Estimates, from a fitted model

Table. ML-estimated thermal conductivity [W/mK].
Si2Sn3Te6 | 0.68
K4SnS4 (potassium tin sulfide) | 1.08
In4Cl2O5 | 4.82
Cd9S4Se4Te | 2.93
Bi2Tc2O7 | 2.74
Cd0.93Be0.07Te (cadmium beryllium telluride) | 2.28
MgSnAs2 | 5.6
KSmTe2 (potassium samarium telluride) | 1.81
Nd2SbH6F5 | 1.56
VCoSn | 11.2
CaMg5Sb4 | 2.30
SrMg2As2 (strontium magnesium arsenide) (#164) | 5.7
Sn0.5Si0.5F2 (#19) | 1.66
Er3Al5Se12 (erbium aluminum selenide) | 1.30
YOBr | 3.88
SnSe0.95S0.05 (#63) | 1.24
Er5NaS8 (erbium sodium sulfide) | 1.60
LiHoTe2 (lithium holmium telluride) | 1.52
I6BrNF4 (C2/c) | 0.71
Ba2Sc3Ta3Cu6O20 | 2.79
Sc0.8In1.2O3 (scandium indium oxide) | 8.3
LiLu(WS4)2 (#15) | 1.76
Sc0.13Al0.87N (scandium aluminum nitride) | 8.5
Fe3Si2Te6 | 1.92